{"formula": "rhombohedral Ra2Mg16In", "sg": "R3m, #160", "xc": "ML-DFT-r2SCAN", "vF,rms [×10⁵ m/s]": 4.54}